According to ML-r2SCAN, the (100) surface of BaTiRuP2 in I-4m2 has an E_vac − EF of 3.39 eV.
According to ML-r2SCAN, LaYPdCu in P1 has a shear modulus G of 17.8 GPa.
According to ML-r2SCAN+rVV10, melt-quenched amorphous Sb11Se74S15 (at.%) (remark: a learned potential made the glass) has a mass density (ρ) of 4.19 g cm⁻³.
At the ML-r2SCAN+rVV10 with HSE06 band edges level, H at an interstitial site in barium palladium sulfide BaPdS2 in Cmcm, #63 (in the growth that favours it most) (remark: further charges may be stable) shows a defect formation energy at mid-gap of 0.98 eV.
According to ML-HSE06, the (103) surface plane of Sr2Ca2As2Se in I4/mmm, #139 (from the bulk band edges) has an ionization energy of 2.82 eV.
According to ML-r2SCAN with HSE06's shift, amorphous Ta66Al34 oxynitride with 17% N (remark: a learned potential made the glass; this method failed a lab check) has a predicted Tauc gap of 3.94 eV.
At the ML-r2SCAN level, the thorium gallium boride Th5Ga3B in P63/mcm, #193 (remark: without LO-TO splitting) shows a highest optical phonon frequency at Γ of 344 1/cm.
At the ML-r2SCAN level, the Rh-W-Mn-Zn compound RhWMnZn in F-43m, #216 shows a predicted band gap of 0.00 eV.
At the ML-HSE06 level, the strontium telluride Sr3Te4 in C2/m, #12 shows a predicted band gap of 1.61 eV.
At the ML-r2SCAN+D3 level, melt-quenched amorphous Ga18Se54S28 (at.%) (remark: a learned potential made the glass) shows a predicted band gap excluding tail states of 1.35 eV.
According to ML-r2SCAN+rVV10 with HSE06 band edges, Y2C3(100) on top of AgGaSe2(110) (remark: this method failed a lab check) has an Ec − EF at the interface of 0.12 eV.
According to ML-r2SCAN with HSE06's shift, melt-quenched amorphous Ge54Sb4P8Te34 (at.%) (remark: a learned potential made the glass; this method failed a lab check) has a predicted Tauc gap of 0.30 eV.